Machine-learning estimates, not calculations

Sb2Te (0001)/Cu (100) was studied in ML-estimated r2SCAN+rVV10, where its interfacial work of separation equals 1.38 J/m^2.
Within ML-estimated r2SCAN+rVV10, Fddd TiSi2(010) on Fm-3m Li2O(111) (remark: this method failed a lab check: work of separation) is found to have an interfacial work of separation of 0.45 J/m^2.
BaTiF6 (11-20)/Xe (111) was studied in ML-estimated r2SCAN+rVV10, where its interfacial work of separation equals 0.11 J/m^2.
YNi2 (100)/orthorhombic BiVO4 (010) was studied in ML-estimated r2SCAN+rVV10 (remark: this method failed a lab check: work of separation), where its interfacial work of separation equals 2.09 J/m^2.
NdSe (100)/Ir3Ge7 (100) was studied in ML-estimated r2SCAN+rVV10, where its interfacial work of separation equals 1.76 J/m^2.
Within ML-estimated r2SCAN+rVV10, Ba3SnO (110)/Zn (10-10) is found to have an interfacial work of separation of 1.03 J/m^2.
SrTiO3 (100)/KI (100) was studied in ML-estimated r2SCAN+rVV10, where its interfacial work of separation equals 0.4 J/m^2.
Within ML-estimated r2SCAN+rVV10, Ta2B (211)/Tm2O2S (0001) (remark: this method failed a lab check: work of separation) is found to have an interfacial work of separation of 2.56 J/m^2.